## BiO6RhTe (P-31c, No. 163)
ML-r2SCAN results
mean electron effective mass: 0.96 m_e

## GaCu9 (I-4), (310) surface
ML-r2SCAN results
work function: 4.70 eV